# Machine-learning estimates for known or invented materials (not calculations)

We ran ML-HSE on amorphous Al0.52Ga0.48O1.5 (remark: a learned potential made the glass) and found that its estimated gap with tail states is 4.58 eV.

We ran ML-r²SCAN on the (111) surface of Pr2BC2 (space group C2/m) and found that its surface energy σ is 1.05 J m-2.

When a Rb2HgO2(001)/Sb2Te2Se(0001) junction is calculated with ML-r2SCAN+rVV10 (remark: this method failed a lab check), the interfacial work of separation is 0.23 J m-2.

We ran ML-r²SCAN on Hf4Ir3Cu (space group Pmm2) and found that its incompressibility is 184 GPa.

When MgIn10Se16 (space group P-4m2) is calculated with ML-r2SCAN+rVV10, the modulus of rigidity is 18.4 GPa.

We ran ML-r²SCAN on amorphous Nb0.54Ti0.46O2.27 (remark: a learned potential made the glass) and found that its static dielectric constant ε0 is 27.7.

We ran ML-r²SCAN on Hf31Mg(311) surface (space group Fm-3m) and found that its surface energy σ is 1.95 J m-2.

When the (100) surface of W2P (space group Pnma) is calculated with ML-r²SCAN, the surface energy σ is 2.12 J m-2.

We ran ML-r²SCAN on Ca3Cu2O4Br2 (space group I4/mmm) (at 300 K) and found that its lattice thermal conductivity without isotope scattering is 3.8 W/(m·K).

We ran ML-r²SCAN on Mn2NbSi6 (space group C222) and found that its incompressibility is 189 GPa.

When amorphous Ga14Se43Te43 is calculated with ML-r2SCAN with HSE06's shift (remark: a learned potential made the glass; this method failed a lab check), the estimated Tauc-plot optical bandgap is 0.76 eV.

When C21H13N3O2 (space group P-1) is calculated with ML-HSE, the electronic contribution to the dielectric constant is 3.31.